Neural-network predictions for possibly hypothetical materials

YTiCo2 (space group P4/mmm) by ML-r2SCAN meta-GGA -> plasma frequency 4.09 eV
Sr4In3Ge (space group Pmm2) by ML-r2SCAN meta-GGA -> plasma frequency 2.25 eV